Estimated by a model fitted to DFT

[ML-estimated r2SCAN+rVV10] cubic PtAl(110)/orthorhombic Co2Si(100) interface: interface separation energy = 3.99 J/m^2